Approximate values from a learned model for materials that may not exist

| formula | symmetry | method | remark | result |
|---|---|---|---|---|
| Bi2CeRb3Se6 | C2/m | ML-r2SCAN+rVV10 | - | CBM effective mass 1.16 m0 |
| Nb3Sn(111)/LiB3O5(210) interface | - | ML-r2SCAN+rVV10 with HSE06 band edges | this method failed a lab check | electron Schottky barrier 2.87 eV |